Machine-learning estimates, not calculations

surrogate r2SCAN+rVV10 run on tetragonal SrTiN2(001) on a β-In2S3(001) substrate finished: W_sep = 1.02 J/m^2